Surrogate-model predictions for real and hypothetical materials (not first-principles results)

With ML-r2SCAN+rVV10, we obtain for C2/m As2Te3(001) on Pnma BiF3(010) (remark: this method failed a lab check) a work of separation of 0.25 J/m^2.
Calculations on cubic rubidium hydride (100) on top of monoclinic hafnium triselenide (001) with ML-r2SCAN+rVV10 (remark: this method failed a lab check) yield a work of separation of 0.28 J/m^2.
With ML-r2SCAN+rVV10, we obtain for rhombohedral Ti₅Al₂C₃(0001) on top of orthorhombic lead(II) oxide (100) (remark: this method failed a lab check) a work of separation of 1.63 J/m^2.
With ML-r2SCAN+rVV10, we obtain for C2/m HgCdO2(010) on P63/mmc MoTh2(0001) (remark: this method failed a lab check) a work of separation of 4.73 J/m^2.
Calculations on B2 ErMg(100) on top of ZrAlAs(110) (F4̄3m) with ML-r2SCAN+rVV10 (remark: this method failed a lab check) yield a work of separation of 2.52 J/m^2.
With ML-r2SCAN+rVV10, we obtain for P6/mmm YSi2(10-10) on I4/mmm Mn2Au(103) (remark: this method failed a lab check) a work of separation of 2.66 J/m^2.
With ML-r2SCAN+rVV10, we obtain for CsCl-type NdCd(111) on top of cubic magnesium aluminate (100), lattice match 2 (remark: this method failed a lab check) a work of separation of 2.42 J/m^2.
With ML-r2SCAN+rVV10, we obtain for P-1 CaGe2O5(100) on F-43m SiGe(110) (remark: this method failed a lab check) a work of separation of 1.70 J/m^2.
With ML-r2SCAN+rVV10, we obtain for tetragonal Ti₅Se₄(100) on top of cubic silicon(110) (remark: this method failed a lab check) a work of separation of 1.11 J/m^2.
With ML-r2SCAN+rVV10, we obtain for cubic Sr₃SnO(110) on top of hexagonal tungsten mononitride (101̄0) (remark: this method failed a lab check) a work of separation of 1.27 J/m^2.
Calculations on orthorhombic Ru₂Si(001) on top of orthorhombic Ag₅SbS₄(010) with ML-r2SCAN+rVV10 (remark: this method failed a lab check) yield a work of separation of 2.05 J/m^2.
Calculations on rhombohedral RbErO₂(0001) on top of trigonal CaZn₂P₂(0001) with ML-r2SCAN+rVV10 (remark: this method failed a lab check) yield a work of separation of 0.26 J/m^2.
With ML-r2SCAN+rVV10, we obtain for cubic magnesium stannide (110) on top of cubic aluminum phosphide (110) (remark: this method failed a lab check) a work of separation of 0.94 J/m^2.
Calculations on hexagonal cobalt(101̄1) on top of hexagonal titanium(0001) with ML-r2SCAN+rVV10 (remark: this method failed a lab check) yield a work of separation of 5.19 J/m^2.
Calculations on tetragonal iron trigallide (001) on top of tetragonal Zr₃GeO₈(001) with ML-r2SCAN+rVV10 (remark: this method failed a lab check) yield a work of separation of 1.21 J/m^2.
With ML-r2SCAN+rVV10, we obtain for P42/mnm TaO2(100) on I41/a BaWO4(001) (remark: this method failed a lab check) a work of separation of 1.09 J/m^2.
Calculations on orthorhombic lead zirconate (001) on top of orthorhombic Ba₂ZnAs₂(010) with ML-r2SCAN+rVV10 (remark: this method failed a lab check) yield a work of separation of 1.33 J/m^2.
Calculations on cubic osmium monosilicide (110) on top of tetragonal copper indium sulfide (110) with ML-r2SCAN+rVV10 (remark: this method failed a lab check) yield a work of separation of 1.72 J/m^2.
Calculations on orthorhombic SrGa₂Te₄(010) on top of tetragonal lead titanate (100) with ML-r2SCAN+rVV10 (remark: this method failed a lab check) yield a work of separation of 0.70 J/m^2.
With ML-r2SCAN+rVV10, we obtain for fcc platinum(111) on top of tetragonal dititanium nitride (111) (remark: this method failed a lab check) a work of separation of 5.72 J/m^2.
Calculations on hexagonal tungsten disulfide (0001) on top of α-BiNbO₄(110) with ML-r2SCAN+rVV10 (remark: this method failed a lab check) yield a work of separation of 0.29 J/m^2.
Calculations on Fm-3m ScN(100) on P63/mmc BaAgP(0001) with ML-r2SCAN+rVV10 (remark: this method failed a lab check) yield a work of separation of 0.54 J/m^2.
Calculations on P6/mmm TaB2(10-11) on P-3m1 SnSe2(0001) with ML-r2SCAN+rVV10 (remark: this method failed a lab check) yield a work of separation of 1.07 J/m^2.
With ML-r2SCAN+rVV10, we obtain for hexagonal tantalum disilicide (101̄0) on top of perovskite lanthanum lutetium oxide (100) (remark: this method failed a lab check) a work of separation of 2.10 J/m^2.
Calculations on cubic cadmium sulfide (111)A on top of pyrochlore calcium pyrotantalate (110) with ML-r2SCAN+rVV10 (remark: this method failed a lab check) yield a work of separation of 0.86 J/m^2.
With ML-r2SCAN+rVV10, we obtain for tetragonal titanium trialuminide (101) on top of cubic potassium antimonide (100), lattice match 3 (remark: this method failed a lab check) a work of separation of 0.79 J/m^2.
With ML-r2SCAN+rVV10, we obtain for orthorhombic SrNbO₃(010) on top of cubic gadolinium oxide (110) (remark: this method failed a lab check) a work of separation of 2.03 J/m^2.
Calculations on chalcopyrite silver gallium telluride (101) on top of wurtz-stannite copper zinc silicon sulfide (010) with ML-r2SCAN+rVV10 (remark: this method failed a lab check) yield a work of separation of 0.33 J/m^2.
With ML-r2SCAN+rVV10, we obtain for P42/mnm MgF2(100) on P43212 Y2Ge2O7(001) (remark: this method failed a lab check) a work of separation of 0.94 J/m^2.
Calculations on Fm-3m LaH2(110) on P-4m2 Ga2AsP(100) [zincblende (110)] with ML-r2SCAN+rVV10 (remark: this method failed a lab check) yield a work of separation of 1.76 J/m^2.
With ML-r2SCAN+rVV10, we obtain for cubic Pd₁₆S₇(110) on top of cubic lutetium oxide (110) (remark: this method failed a lab check) a work of separation of 1.50 J/m^2.
Calculations on spinel magnesium indium sulfide (100) on top of tetragonal rubidium tetrafluoroaluminate (100), lattice match 2 with ML-r2SCAN+rVV10 (remark: this method failed a lab check) yield a work of separation of 0.54 J/m^2.